Fe5O6 (Pmm2)
functional: ML-r²SCAN+U
vibrational free energy at 298 K: 32 meV/atom

Sc24Cd2Ag3Pt9 (I-4m2)
functional: ML-r2SCAN
B: 92 GPa

Ho2FeSi2 (C2/m)
functional: ML-r2SCAN
density of states at the Fermi level: 0.41 per eV per atom

CaIn3Fe3TiO12 (R3), for T = 300 K
functional: ML-r²SCAN+U
median group velocity of heat-carrying phonons: 3.5 km s⁻¹

CaTi2CuF12 (P21/m)
functional: ML-r2SCAN
estimated smallest direct gap: 1.7 eV

KNb3O5F6 (P6322)
functional: ML-r2SCAN
m* of holes parallel to the (001) plane: 7 m_e

La3O3N (R-3m)
functional: ML-r²SCAN shifted to the HSE06 gap
estimated excess of the optical onset over the energy gap: 0.31 eV

Ag4V3Zn (Immm)
functional: ML-r2SCAN
rms band velocity at the Fermi level: 3.9 ×10⁵ m/s

V4SiB2P (P-6m2)
functional: ML-r2SCAN
Re εr at 633 nm wavelength: 4

La4N3H (R-3m)
functional: ML-r2SCAN
ε″ (interband, 3 eV): 4.7

Mg2Rh3Sb (R-3m)
functional: ML-r2SCAN
maximum plasma frequency: 4.8 eV

Cu2ZrAl (P63/mmc)
functional: ML-r2SCAN
lowest plasmon excitation energy: 15 eV

Na3Sc2(PO4)3 (P21/c)
functional: ML-r²SCAN shifted to the HSE06 gap
Abbe number Vd: 59

CdSc2MoO6 (P1)
functional: ML-r²SCAN+U
E(next same-spin CB) − E(lowest CB): 0.7 eV

Ca2ZnIn2 (C2/m)
functional: ML-r2SCAN
ħω_p,min: 3.0 eV

MnLaAgTe3 (P21/m), lanthanum-on-manganese antisite defect, at the chemical potential limit most favorable to the defect
functional: ML-r²SCAN+rVV10 with HSE06 band edges
remark: further charges may be stable
formation energy (charge +1, Fermi level at VBM): 1.1 eV

MgBe6C2N2 (R-3m)
functional: ML-r²SCAN shifted to the HSE06 gap
ordinary refractive index at 589 nm: 2.4

La2Zr2O5Se2 (I4/mmm)
functional: ML-r2SCAN
C66: 79 GPa

La3Y4Al5Rh4 (Ia-3)
functional: ML-r2SCAN
ε″ (interband, 1 eV): 34

Ac3Rh2Zn4 (P-6)
functional: ML-r2SCAN
Poisson's ratio ν: 0.36

GaZrSbO6 (Cc)
functional: ML-r²SCAN shifted to the HSE06 gap
limiting efficiency of a 0.5-micrometre-thick solar cell based on the direct absorption spectrum: 0 %

YPdGa (I4mm)
functional: ML-r2SCAN
resistivity–mean free path product along the best axis: 13 ×10⁻¹⁶ Ω m²

LaCo4Sn4 (Cmmm)
functional: ML-r2SCAN
Poisson's ratio ν: 0.27

Na2PuF6 (Immm)
functional: ML-r2SCAN
vibrational free energy at 298 K: 4 meV/atom